Predictions of a model fitted to DFT for known or invented materials (not first-principles results).

[ML-r2SCAN+rVV10 with HSE06 band edges] Fm-3m Pt(111) on P-3m1 BaMg2Bi2(0001) (remark: this method failed a lab check): n-type SBH = 0.4 eV
[ML-DFT-r2SCAN] Ga2Te5 [Pmn21]: r2SCAN electronic dielectric constant = 12
[ML-r2SCAN+rVV10] K2Ag2CdAs2 [C2/m]: formation enthalpy = -0.3 eV/atom
[ML-DFT-r2SCAN] CaMgCdWO6 [P21/c]: r2SCAN electronic dielectric constant = 4.4
[an ML model of a learned potential] amorphous Si69Al25Ti6 oxide: mass density (ρ) = 2.3 g cm⁻³
[ML-G0W0 with spin-orbit coupling] Nd2W3O12 [Pbcn] (remark: 4f levels left out): estimated energy gap = 7.5 eV
[ML-r2SCAN+U] elpasolite Rb2NaFeF6, (111) surface: valence band maximum below the vacuum level = 5.5 eV
[ML-DFT-HSE06] KNa2UBr6 [R3]: ion-clamped dielectric constant = 2.8
[ML-DFT-HSE06] C6Na4O2ClI [P21]: estimated energy gap = 3.6 eV
[ML-DFT-r2SCAN] Sc2TaCo12Ge10 [Cmmm], (101) surface: WF = 4.5 eV
[an ML model of a dielectric-dependent hybrid + SOC] PbSn0.25Zr0.75O3/Na0.5K0.5TaO3 heterojunction on YLuO3(001) (remark: this method failed a lab check): conduction band step from PbZr0.75Sn0.25O3 to K0.5Na0.5TaO3 = -0.3 eV
[ML-DFT-HSE06] amorphous Si40Dy34La26 oxynitride with 22% N (remark: a learned potential made the glass): estimated band gap (tail states included) = 4.2 eV
[ML-DFT-r2SCAN] ScCd4O(BO3)3 [Cm]: effective hole mass = 3.1 m_0
[ML-DFT-r2SCAN] YTa16Ni7NO47 [P-1]: formation enthalpy = -2.8 eV/atom
[ML-evGW0] HgAl2Te2S2 [R-3m]: estimated energy gap = 2.6 eV
[ML-r2SCAN+rVV10] film of trigonal BaMg2Bi2(10-11) on cubic LuMg(111) (remark: this method failed a lab check): work per unit area to separate the interface into two free surfaces = 1.5 J/m2